Surrogate-model predictions

When interstitial Fe immediately neighbouring a single H interstitial in α-Al2O3 is calculated with estimated HSE06 (remark: shallow levels aren't counted), the +1/0 thermodynamic level (from VBM) is 5.51 eV.
We ran ML-predicted HSE06 on the 1NN complex of As at a site normally held by O with the Sn-on-Si substitution in α-quartz SiO2 and found that its binding energy for all-neutral constituents is 0.85 eV.
When the -6 state of Be on the Ti site paired with a Ti vacancy in anatase TiO2 is calculated with ML-predicted HSE06, the kinetic barrier to long-range diffusion is 1.96 eV.
We ran estimated HSE06 on N on O's site next to interstitial F in hexagonal La2O3 (P-3m1) (remark: shallow levels aren't counted) and found that its +4/+3 thermodynamic level (from VBM) is 1.44 eV.